Formula & Symmetry & Method & Energy of formation [eV per atom] \\
\hline
Ta$_2$V$_4$Re$_2$AgRu$_9$ & P3m1 & ML-r²SCAN & -0.20 \\
HfNiGa6 & P4/mmm & ML-r²SCAN & -0.24 \\